Br2 Cd1 Cl2 In2 in C2/m | ML-r²SCAN+rVV10 | ΔEf -1.00 eV per atom
Ag5 K1 Te3 in P42/mnm | ML-r²SCAN+rVV10 | ΔEf -0.30 eV per atom
Ge2 O5 Zn1 in Cc | ML-r²SCAN | ΔEf -1.75 eV per atom
Ba2 Hf3 In1 O2 in Amm2 | ML-r²SCAN | ΔEf -1.52 eV per atom